In3 La3 Rh2 (#167); ML-r2SCAN meta-GGA; electron-phonon resistivity at 300 K 100 μΩ cm
Cu2 Fe1 Pt6 Sc3 (#65); ML-r2SCAN meta-GGA; electron-phonon resistivity at 300 K 14.4 μΩ cm
Ce3 Ga1 (#221); ML-r2SCAN meta-GGA; electron-phonon resistivity at 300 K 85 μΩ cm
F6 K1 Rb2 Zn1 (#87); ML-DFT (PBEsol); electron-phonon resistivity at 300 K 87 μΩ cm
As1 Au1 Ba1 (#26); ML-r2SCAN meta-GGA; electron-phonon resistivity at 300 K 92 μΩ cm
As14 Ca9 Co12 Ge7 Ni14 (#22); ML-PBEsol+SOC; electron-phonon resistivity at 300 K 60 μΩ cm
Sb1 Sn1 Ta1 (#70); ML-r2SCAN meta-GGA; electron-phonon resistivity at 300 K 60 μΩ cm
Cu1 Ir2 Pt6 W3 (#123); ML-r2SCAN meta-GGA; electron-phonon resistivity at 300 K 21.2 μΩ cm
FeBeGe (Pnma); ML-r2SCAN meta-GGA; electron-phonon resistivity at 300 K 54 μΩ cm
Ba2 Ga1 Rh2 (#64); ML-r2SCAN meta-GGA; electron-phonon resistivity at 300 K 72 μΩ cm
Zr2LaS (P63/mmc); ML-r2SCAN meta-GGA; electron-phonon resistivity at 300 K 73 μΩ cm
Au1 Bi1 Ca1 (#216); ML-r2SCAN meta-GGA; electron-phonon resistivity at 300 K 34.9 μΩ cm
KCu6Se2 (P4/mmm); ML-r2SCAN meta-GGA; electron-phonon resistivity at 300 K 28.9 μΩ cm
Li2Zr7S9 (P-3m1); ML-r2SCAN meta-GGA; electron-phonon resistivity at 300 K 97 μΩ cm
Al2 N1 V3 (#213); ML-PBEsol+SOC; electron-phonon resistivity at 300 K 94 μΩ cm
N1 Nb4 Ni2 (#227); ML-r2SCAN meta-GGA; electron-phonon resistivity at 300 K 107 μΩ cm
As4 Cl4 Nb5 Ta5 (#119); ML-PBEsol+SOC; electron-phonon resistivity at 300 K 50 μΩ cm
Pd2 Sc1 (#227); ML-DFT (PBEsol); electron-phonon resistivity at 300 K 33.2 μΩ cm
La3 O2 S1 (#164); ML-PBEsol+SOC; electron-phonon resistivity at 300 K 30.0 μΩ cm
Al1 Sc7 (#51); ML-r2SCAN meta-GGA; electron-phonon resistivity at 300 K 117 μΩ cm
Au1 Cu2 Na3 Tl6 (#225); ML-r2SCAN meta-GGA; electron-phonon resistivity at 300 K 34.7 μΩ cm
Pa5 Pd1 Te4 (#166); ML-r2SCAN meta-GGA; electron-phonon resistivity at 300 K 91 μΩ cm
Y2AgC (R-3m); ML-r2SCAN meta-GGA; electron-phonon resistivity at 300 K 57 μΩ cm
YbGa4 (C2/m); ML-r2SCAN meta-GGA; electron-phonon resistivity at 300 K 29.4 μΩ cm
Ca3 Ga2 Sn2 (#12); ML-DFT (PBEsol); electron-phonon resistivity at 300 K 46.4 μΩ cm
La1 Sc2 Si3 (#164); ML-DFT (PBEsol); electron-phonon resistivity at 300 K 35.7 μΩ cm
Cr1 Ir6 Mn20 Mo3 Ru2 (#187); ML-DFT (PBEsol); electron-phonon resistivity at 300 K 100 μΩ cm
Ga1 Ge3 Sr4 (#38); ML-r2SCAN meta-GGA; electron-phonon resistivity at 300 K 80 μΩ cm
Al4 Co3 Pd1 (#123); ML-DFT (PBEsol); electron-phonon resistivity at 300 K 6.9 μΩ cm
Ge1 Rh1 V6 (#200); ML-r2SCAN meta-GGA; electron-phonon resistivity at 300 K 84 μΩ cm
Rh2Pd3Bi4 (P63/mmc); ML-r2SCAN meta-GGA; electron-phonon resistivity at 300 K 36.7 μΩ cm
Ir2 Ni3 Pd1 S4 (#72); ML-r2SCAN meta-GGA; electron-phonon resistivity at 300 K 44.1 μΩ cm